Task: estimate the ML-r2SCAN with HSE06 band edges result for Os/α-Ga₂O₃(0001) (remark: this method failed a lab check).
Answer: electron barrier 1.31 eV

Q: What does ML-r2SCAN+U and HSE06 give for SrHg₂MnF₈ in I4̄, No. 82?
A: The static dielectric constant is 16.4.

Q: What does ML-DFT-r2SCAN give for Cu₂TiS₃ in Amm2, No. 38 (absolute temperature 300 K)?
A: The isotopically pure lattice thermal conductivity is 2.87 W/(m K).

Task: estimate the ML-DFT-HSE06 result for IrAsSe in Pmn2₁, No. 31.
Answer: predicted band gap 1.26 eV

Q: What does ML-r2SCAN+U give for CeCu3Mn4O12 in Im-3?
A: The predicted band gap is 0.00 eV.

Q: What does ML-r2SCAN+rVV10 with HSE06 band edges give for the AuIn₂(111)/MoTe₂ monolayer contact (remark: this method failed a lab check)?
A: The electron barrier is 0.53 eV.

Q: What does ML-r2SCAN with HSE06 band edges give for Fe₅Si₃/InGaAs₂(001) (remark: this method failed a lab check)?
A: The electron barrier is -0.05 eV.

Q: What does ML-DFT-HSE06 give for ZnAl₂S₄ (zinc thioaluminate) in P1, No. 1?
A: The electronic permittivity is 4.62.

Task: estimate the ML-DFT-r2SCAN result for La2ZrSi3In4 in Cmcm.
Answer: predicted band gap 0.00 eV

Q: What does ML-r2SCAN on a learned potential's paths give for Li migration by the vacancy mechanism in Rb2Li5B7O14 in Ama2 (charge: 2, path: the easiest)?
A: The migration barrier is 0.74 eV.

Q: What does ML-DFT-r2SCAN give for a dilute solid solution of scandium in Ir (iridium) in Fm3̄m, No. 225?
A: The heat of solution from its element is -2.41 eV.

Q: What does ML-r2SCAN+U give for Sr₃CoGaO₆ in R3̄c, No. 167?
A: The electron effective mass is 8.5 electron masses.

Task: estimate the ML-DFT-r2SCAN result for Tm₃InB in Pm3̄m, No. 221.
Answer: phonon-limited resistivity at 300 K 87 μΩ cm

Task: estimate the ML-HSE06 with spin–orbit coupling result for CdSe0.75Te0.25/MgSe0.3125Te0.6875 on CdTe(001) (remark: this method failed a lab check).
Answer: hole barrier from the first layer into the second 0.37 eV

Q: What does ML-r2SCAN with HSE06 band edges give for scandium on the strontium site in Sr₂ScF₇ in P2₁/c, No. 14 (remark: further charges may be stable)?
A: The transition level above valence band (0/-1) is 8.78 eV.

Task: estimate the ML-r2SCAN+rVV10 result for amorphous Si₂₂.₄Sr₅.₉Mg₄.₄Ge₄O₆₃.₂ (remark: a learned potential made the glass).
Answer: density 3.00 g/cm³